Machine-learning estimates, not calculations

## MgO (100) covered by TlBiS2 (10-14)
ML-estimated r²SCAN+rVV10 results
work of separation W_sep: 0.5 J/m^2

## Bi(0001) on CeO2(110) (fluorite structure)
ML-estimated r²SCAN+rVV10 results
remark: this method failed a lab check: a work of adhesion's change between two substrates
work of separation W_sep: 0.5 J/m^2

## Pt2Si (100) covered by Gd2BiO2 (101)
ML-estimated r²SCAN+rVV10 results
work of separation W_sep: 1.6 J/m^2

## MgSb2O6 (001) covered by orthorhombic perovskite BaTiO3 (100)
ML-estimated r²SCAN+rVV10 results
work of separation W_sep: 2 J/m^2

## Fm-3m Mg2Si(110) on P42/mnm CoF2(100)
ML-estimated r²SCAN+rVV10 results
work of separation W_sep: 1.7 J/m^2

## ZrTe (10-10) covered by Ag (110)
ML-estimated r²SCAN+rVV10 results
work of separation W_sep: 1 J/m^2

## rhombohedral Al2O3 (01-12) covered by Nb3S4 (10-10)
ML-estimated r²SCAN+rVV10 results
remark: this method failed a lab check: work of separation
work of separation W_sep: 1.3 J/m^2

## P21/c Pd7Se2(001) on Pm-3m ThTe(110)
ML-estimated r²SCAN+rVV10 results
work of separation W_sep: 3.3 J/m^2

## Pm-3m NdCd(110) on Pnnm Pd2B(101)
ML-estimated r²SCAN+rVV10 results
work of separation W_sep: 2.9 J/m^2

## Pd (100) covered by TbHg (100)
ML-estimated r²SCAN+rVV10 results
work of separation W_sep: 4.4 J/m^2

## Bi2Se3 (0001) covered by LaPt2 (111)
ML-estimated r²SCAN+rVV10 results
remark: this method failed a lab check: work of separation
work of separation W_sep: 1.6 J/m^2

## P4/mmm TiAl(101) on Fmmm Cs2P3(001)
ML-estimated r²SCAN+rVV10 results
remark: this method failed a lab check: work of separation
work of separation W_sep: 0.4 J/m^2

## monoclinic HfZrO4 (10-2) [ferroelectric hafnia (210)] covered by AlPO4 (10-10)
ML-estimated r²SCAN+rVV10 results
work of separation W_sep: 1.6 J/m^2

## Na2S (110) covered by PtSb (10-10)
ML-estimated r²SCAN+rVV10 results
remark: this method failed a lab check: work of separation
work of separation W_sep: 0.5 J/m^2

## Pd(111) on Zr-ended CaZrO3(010) (orthorhombic perovskite structure)
ML-estimated r²SCAN+rVV10 results
remark: this method failed a lab check: a work of adhesion's change between two substrates
work of separation W_sep: 1.5 J/m^2

## TlAlF4 (001) covered by LaNi2 (100)
ML-estimated r²SCAN+rVV10 results
remark: this method failed a lab check: work of separation
work of separation W_sep: 1.8 J/m^2

## TiAl3 (001) covered by PtSn2 (110)
ML-estimated r²SCAN+rVV10 results
work of separation W_sep: 2.3 J/m^2

## V3Ge (100) covered by hexagonal YSi2 (11-20)
ML-estimated r²SCAN+rVV10 results
work of separation W_sep: 3 J/m^2

## NaInSe2 (10-14) covered by cubic CdS (110)
ML-estimated r²SCAN+rVV10 results
work of separation W_sep: 0.6 J/m^2

## Ta3N5 (001) covered by Al (110)
ML-estimated r²SCAN+rVV10 results
remark: this method failed a lab check: work of separation
work of separation W_sep: 1.8 J/m^2

## Mg2Si (111) covered by HfRu (110)
ML-estimated r²SCAN+rVV10 results
remark: this method failed a lab check: work of separation
work of separation W_sep: 1.9 J/m^2

## I4/mcm Ta2Ni(110) on Fm-3m PbS(111)
ML-estimated r²SCAN+rVV10 results
remark: this method failed a lab check: work of separation
work of separation W_sep: 3.1 J/m^2

## LaZn5 (11-21) covered by ThGe (100)
ML-estimated r²SCAN+rVV10 results
work of separation W_sep: 1.9 J/m^2

## TaB2 (0001) covered by LaMg (110)
ML-estimated r²SCAN+rVV10 results
work of separation W_sep: 3.6 J/m^2